# Estimates from a network trained on simulations for real and hypothetical materials

triclinic ZnCo3Cu2Au3O12 (P-1), at a temperature of 300 K
functional: ML-r2SCAN+U
lattice thermal diffusivity: 3.24 mm²/s

triclinic Cr5O2(PO4)2 (P-1)
functional: ML-r2SCAN+U shifted to the HSE06 gap
estimated onset above band gap: 0.084 eV